Machine-learning estimates, not calculations

- film of TiAl(001) on ThRh3(111): ML-estimated r2SCAN+rVV10 work per unit area to separate the interface into two free surfaces 4.5 J m-2
- film of CuInO2(11-20) on RuGa2(111): ML-estimated r2SCAN+rVV10 work per unit area to separate the interface into two free surfaces 2.1 J m-2